Estimated by a model fitted to DFT

silicon carbide (SiC) [P63mc, no. 186], S_i diffusion, 4H, doubly negative
functional: ML-HSE
migration barrier: 1.69 eV

baddeleyite-type hafnium oxide, Ni–vacancy complex (Ni_i–v_O)
functional: surrogate HSE
binding energy (positive if they attract) (between neutral defects): 1.09 eV